These calculated values have been blurred a little, so none is exact.

Our approximate r2SCAN+rVV10 estimate of the ideal work of separation (W_sep) for Pnma Cr3C2(001) on Fm-3m LaP(100) (remark: this method failed a lab check: work of separation) is about 1.9 J/m2.
Question: For P2/c ScTaO4(010) on R-3c Ga2O3(10-11), what is the ideal work of separation (W_sep) in approximate r2SCAN+rVV10? Answer: about 1.9 J/m2.
Within approximate r2SCAN+rVV10, the ideal work of separation (W_sep) for Fd-3m Bi2Ru2O7(111) on Fd-3m Ge(111) (remark: this method failed a lab check: work of separation) comes to about 2.0 J/m2.
Applied to the Au(001)/CuAl2-structured W2B(101) interface, approximate r2SCAN+rVV10 gives the separation work as about 3.55 J/m2.
For reference, the approximate r2SCAN+rVV10 ideal work of separation (W_sep) for R3c LiNbO3(11-20) on P21/c ZrO2(110) is 1.87 J/m2.
For Fm-3m Co2FeAl(110) on P-4m2 AlInAs2(100) [zincblende (110)] (remark: this method failed a lab check: work of separation), the ideal work of separation (W_sep) expected from approximate r2SCAN+rVV10 is 1.92 J/m2.
In approximate r2SCAN+rVV10, the separation work associated with the Y(0001)/TaN(10−11) (ε-TaN type) interface (remark: this method failed its lab check) is about 3.89 J/m2.
If you need the separation work for the K(110)/rock salt-structured CaO(001) interface (remark: this method failed a lab check: a work of adhesion's change between two substrates), approximate r2SCAN+rVV10 gives about 0.38 J/m2.
Density functional theory with approximate r2SCAN+rVV10 puts the ideal work of separation (W_sep) for P63/mmc Ru2B3(10-12) on Pmmn Ag3Sn(001) at 2.47 J/m2.
